Estimates, from a fitted model

Each compound, then its ML-estimated volume per atom V₀ [Å³ per atom]
Ag2SnH6C6O4 is 11.82
LaSi0.01Ga0.99Ni (P21/c) is 20.7
Sn0.02Ag0.98 is 17.15
Rb2MgSiO4 is 16.04
GdScIn is 25.9
MoCoC2 (P63/mmc) is 9.45
Ba4TiO6 is 17.78
CsScS2 (R-3m) is 25.7